Note: every value here is a machine-learned estimate of the named method's result; none was calculated or measured. Some random noise has been added.

Question: For rock salt-type VC(001) coated with NiAl(110), with 1/2 ML of O at the boundary (remark: not checked against measurements), what is the relaxed interfacial work of separation in surrogate r2SCAN? Answer: 0.10 J/m2.
Estimated separation energy per unit area (after relaxation, impurity kept on the side that minimizes the energy) for the Au(111)/O-ended PtCoO2(0001) (delafossite structure) boundary decorated with O at a dose of 2.1e14 cm^-2 (remark: this method has passed no lab check, and failed one on pairs that react) (surrogate r2SCAN+rVV10): 1.0 J/m².
For reference, the surrogate r2SCAN relaxed work of separation for the CuAu(101)-on-LiF(001) (rock salt structure) interface carrying Cr impurities at 7.6e14 cm⁻² (remark: not checked against measurements) is 0.88 J/m2.
As for the Ni(001)/PtCoO2(01-12) (delafossite structure) interface after the addition of H at 5.1 atoms per nm² (remark: this method has passed no lab check, and failed one on pairs that react), the relaxed work of separation with surrogate r2SCAN+rVV10 comes out at 2.83 J/m².
Surrogate r2SCAN+rVV10 puts the interfacial work of separation (both surfaces relaxed, impurity retained by the one that binds it more strongly) for a film of Ru(0001) on BiOCl(001) (matlockite structure) with 0.42 ML of Cr at the interface (remark: this method failed a lab check: a work of adhesion's change between two substrates) at about 1.1 J/m².
We report the surrogate r2SCAN+rVV10 relaxed interfacial work of separation for the TiN(001)/MgTiO3(10-14) (ilmenite structure) stack with H impurities at 1.1e15 cm⁻² between the layers (remark: this method failed a lab check: a work of adhesion's change between two substrates) as 0.76 J/m2.
In the case of Sb(0001) on Hf-ended aluminium diboride-type HfB2(0001) with 13.7 B atoms per square nanometre trapped beneath the film (remark: not checked against measurements), the relaxed film-substrate work of separation from surrogate r2SCAN is 1.2 J/m2.
For Al-ended V2AlC(0001) (211 MAX structure) coated with Sn(100), with 7.8 atoms of N per square nanometre at the boundary (remark: this method has passed no lab check, and failed one on pairs that react), the relaxed work of separation (cost per unit area of detaching the film, with the impurity on the more favourable face) at the surrogate r2SCAN+rVV10 level of theory is about 0.78 J/m².
If you need the work of separation (relaxed separated slabs minus the joined interface, per unit area, with the impurity on its preferred side) for a layer of Re(0001) on a substrate of MoC(10-10) (tungsten carbide structure) with 8.6 atoms of N per square nanometre sandwiched between them (remark: this method has passed no lab check, and failed one on pairs that react), surrogate r2SCAN+rVV10 gives 2.7 J/m².
